# Estimates from a network trained on simulations for possibly hypothetical materials (not simulated directly)

[ML-r²SCAN+U] Y5Mo2O12 (space group C2/m), (11-2) surface: IP = 4.33 eV
[ML-r²SCAN+rVV10] CsTlSiTe4S7(111) surface (space group P-1, triclinic): IP = 5.10 eV
[ML-r2SCAN] KMgPO4(100) surface (space group I-4, tetragonal): IP = 6.59 eV
[ML-r²SCAN+rVV10] BaCd2Sb2(010) surface (space group Pnma, orthorhombic): IP = 3.93 eV